Estimates, from a fitted model

Columns: ML-estimated dielectric constant; ML-estimated total thermal conductivity [W/(cm K)]; ML-estimated band gap energy [eV]; ML-estimated temperature of fusion [kelvin]
IrCe3O8: 25, 0.054, 1.5, 2100
Sr2FeSi2O7: 9, 0.021, 3.7, 1800
Ge3Fe2O9: 10, 0.068, 2.9, 1500
Y0.93VBi0.07O4: 12, 0.074, 3.5, 2000
Ge0.05P0.95: 11, 0.066, 1.2, 820
Ba2LaTaO6: 40, 0.018, 4.5, 2600
Be0.25Mg0.75O: 10, 0.20, 7.9, 2500
Ta2Na2O7Cl2: 10, 0.016, 3.9, 1100
FeCl2O4: 6.9, 0.030, 2.6, 500
ZnHf2CuO6: 17, 0.031, 2.7, 2000
Y0.1Hf0.9O1.943: 24, 0.032, 5.8, 2500
LiBrO3: 6.6, 0.014, 5.7, 570
Nb3EuSr3O12: 33, 0.017, 3.4, 1900
EuFeS3 (space group Pnma): 19, 0.020, 0.8, 1400
CuAs2H2CO9 (space group Pna21, No. 33): 6.7, 0.027, 3.4, 820
FeAlF6: 6.5, 0.056, 4.6, 1100
Li8NiCl2O4: 7.3, 0.034, 4.0, 1400
NiAl2S4: 10, 0.045, 1.5, 1500
Mn3Ta2Eu2O12: 25, 0.026, 2.0, 1900
GeC: 10, 5.4, 2.6, 2000
gadolinium titanium niobate: 31, 0.024, 3.8, 2000
InCs2Cl5: 6.6, 0.0067, 4.8, 820
BaTiGe3O9: 12, 0.020, 3.9, 1600
CaGd2Bi2O7: 27, 0.011, 3.2, 1600